ML estimates for real and hypothetical materials (not first-principles results)

Calculations on Ca8FeSi24Ir7 [I4mm] with ML-DFT-r2SCAN yield an unscreened plasma frequency of 2.86 eV.